Surrogate-model predictions

| formula | method | interface separation energy [J/m2] |
|---|---|---|
| TiB2(10-11) (P6/mmm) on YPd3(110) (Pm-3m) | ML-predicted r2SCAN+rVV10 | 3.51 |
| SrTl(111) (Pm-3m) on Al(110) (Fm-3m) | ML-predicted r2SCAN+rVV10 | 1.38 |
| Ir(110) (Fm-3m) on Pd3Sn(100) (Pm-3m) | ML-predicted r2SCAN+rVV10 | 4.11 |
| Cu3Al(021) (Pmmn) on Ac(100) (Fm-3m) | ML-predicted r2SCAN+rVV10 | 2.6 |